formula  symmetry  method  formation energy from the elements [eV/atom]
Pb2In3YCl8  #81  ML-r2SCAN+rVV10  -1.47
Ba24Cr7O44(TeO4)  Cm  ML-DFT-r2SCAN  -2.64